Surrogate-model predictions

silicon, Co atom at an interstitial site next to a F atom at an interstitial site / ML-HSE06 / binding energy (positive if they attract) (Co_i(+1) + F_i(+1) → Co_i–F_i(+2)) -0.14 eV
Si2N2O in Cmc21, one Re atom in place of a host Si atom paired with interstitial Li at nearest-neighbour distance / surrogate HSE06 / binding energy of the complex formed via Re_Si(-1) + Li_i(+1) → Re_Si–Li_i(0) 1.68 eV
zinc-blende GaAs, 1NN complex of substitutional Te on the As site with a single La atom replacing Ga / ML-HSE06 / binding energy (positive if they attract) (between neutral defects) 0.05 eV
cubic Y2O3, complex of the Na interstitial and Li occupying one Y site at nearest-neighbour separation / surrogate HSE06 / complex binding energy, Li_Y(0) + Na_i(+1) → Li_Y–Na_i(+1) 0.84 eV
rutile SnO2 in P42/mnm, 1NN complex of substitutional Sn on the O site with the P-on-Sn substitution / ML-estimated HSE06 / fixed-charge binding energy (q = +1) 1.84 eV
MgO in Fm-3m, C at a site normally held by O with Al substituting for Mg as its nearest neighbour / ML-predicted HSE06 / pair binding energy (Al_Mg(+1) + C_O(-2) → Al_Mg–C_O(-1)) 1.7 eV
α-Al2O3, Ta on Al's site next to interstitial H / ML-predicted HSE06 / binding energy (positive if they attract) (Ta_Al(0) + H_i(-1) → Ta_Al–H_i(-1)) 1.45 eV
cuprite (Cu2O), N_i defect next to P occupying one Cu site / ML-HSE06 / binding energy of the complex formed via P_Cu(0) + N_i(0) → P_Cu–N_i(0) 1.64 eV
wurtzite AlN in P63mc, complex of Mo replacing an Al atom and substitutional Ta on the Al sublattice / ML-predicted HSE06 / binding energy of the pair in charge state +2 0.44 eV
α-quartz SiO2 in P3221, substitutional Li on the Si site adjacent to Sn on the Si sublattice / surrogate HSE06 / complex binding energy for total charge -1 1.25 eV
cubic BN, extra, interstitial Li atom beside a F interstitial / ML-predicted HSE06 / binding energy evaluated at the conduction band's bottom 1.26 eV
ZrSiO4 in I41/amd, In at a Zr site next to Sc on the Zr site / estimated HSE06 / E_B (neutral) 0.41 eV
hafnon (HfSiO4), nearest-neighbor pair of sulfur at an oxygen site and sodium at a hafnium site / ML-HSE06 / binding energy (attraction positive) for Na_Hf(-1) + S_O(+4) → Na_Hf–S_O(+3) 5.19 eV
wurtzite GaN, extra O atom between lattice sites as a nearest neighbour of one S atom in place of a host N atom / estimated HSE06 / binding energy (positive if they attract) (between neutral defects) 0.73 eV
HfZrO4 in Pc, Ag on Zr's site next to interstitial H, an ordered alloy / ML-predicted HSE06 / binding energy with pair and constituents neutral 5.16 eV
monoclinic ZrO2, complex of a F_i interstitial and an O_i interstitial / ML-HSE06 / binding energy when E_F lies at the conduction band's bottom 0.08 eV
rutile TiO2, 1NN complex of substitutional Be on the Ti site with the Cr interstitial / ML-HSE06 / defect-pair binding energy for Be_Ti(-2) + Cr_i(+3) → Be_Ti–Cr_i(+1) 1.24 eV
monoclinic HfO2, As on Hf's site next to Sc on Hf's site / ML-HSE06 / pair binding energy at total charge 0 0.37 eV
crystalline InGaZnO4, with Ga and Zn ordered in rows, substitutional W on the In sublattice paired with a N interstitial / estimated HSE06 / fixed-charge binding energy (q = +2) 1.77 eV
wurtzite ZnO, single Na interstitial next to the Re-on-Zn substitution / estimated HSE06 / association energy for Re_Zn(+1) + Na_i(+1) + 2 e⁻ → Re_Zn–Na_i(0) -0.4 eV
wurtzite BeO in P63mc, nearest-neighbour pair of the V_O defect and C occupying one Be site / ML-HSE06 / fixed-charge binding energy for C_Be(+2) + v_O(+2) → C_Be–v_O(+4) -2.24 eV
C in Fd-3m, Na_i defect directly beside one Be atom in place of a host C atom / ML-HSE06 / Fermi-level-dependent binding energy at mid-gap 3.11 eV
CuAu-I ordered InGaAs2 in P-4m2, Li on In's site next to Nb on Ga's site, an ordered alloy / ML-HSE06 / binding energy (attraction positive) for Li_In(-2) + Nb_Ga(+2) → Li_In–Nb_Ga(0) 1.09 eV
β-Si3N4 in P63/m, Sc on the Si sublattice in the first coordination shell of O at an interstitial site / ML-HSE06 / binding energy (positive if they attract) (between neutral defects) 1.13 eV
antiferrodistortive SrTiO3, single As atom replacing O and the Sn_Sr substitutional defect side by side / ML-HSE06 / energy lowering upon pairing, As_O(+5) + Sn_Sr(+2) → As_O–Sn_Sr(+7) 0.32 eV
diamond-cubic Ge, As_Ge-Te_Ge complex / estimated HSE06 / binding energy (positive if they attract) (between neutral defects) 0.29 eV
c-In2O3, Ga occupying one O site immediately neighbouring F at an interstitial site / ML-estimated HSE06 / energy released by the reaction Ga_O(0) + F_i(-1) → Ga_O–F_i(-1) 0.77 eV
SiGe, ordered as zinc blende (the real alloy is random), nearest-neighbor pair of I at a Si site and Ba at a Ge site / ML-predicted HSE06 / fixed-charge binding energy (q = +3) 1.3 eV
3C-SiC in F-43m, nitrogen replacing a silicon atom beside boron in place of one carbon atom / ML-predicted HSE06 / binding energy with the Fermi level at the conduction band's bottom 1.76 eV
rutile GeO2 in P42/mnm, nearest-neighbor pair of F in place of one O atom and substitutional Cl on the O sublattice / surrogate HSE06 / association energy for Cl_O(+1) + F_O(+1) + 2 e⁻ → Cl_O–F_O(0) 0.04 eV
zinc-blende InP, Cl interstitial immediately neighbouring a single Ni interstitial / surrogate HSE06 / binding energy (positive if they attract) (between neutral defects) 0.44 eV
hexagonal La2O3, nearest-neighbour pair of the Cu interstitial and substitutional Si on the La site / ML-predicted HSE06 / E_B (neutral) 1.82 eV